Machine-learning estimates, not calculations

Crystal  Theory  Work of separation [J/m²]
F-43m ScNiSb(110) on P4/nmm BaZrN2(001)  estimated r2SCAN+rVV10  1.2